compound & space group & case & theory & remark & result \\
\hline
ordered LiIn$_{0.5}$Ga$_{0.5}$O$_{2}$ & P$\bar{3}$m1, #164 & vacant lithium site & ML-r2SCAN with HSE06 band edges & further charges may be stable & transition level above valence band (0/-1) 1.11 eV \\
Li$_{5}$NbO$_{5}$ & C2/m, #12 & - & ML-PBEsol & - & shear modulus 69 GPa \\